Properties predicted by machine learning (not simulated directly).

Compound  Symmetry  Method  Formation energy [eV atom⁻¹]
Sc6U2Cu4Ni9Ge7  P63/mmc  ML-r2SCAN meta-GGA  -0.6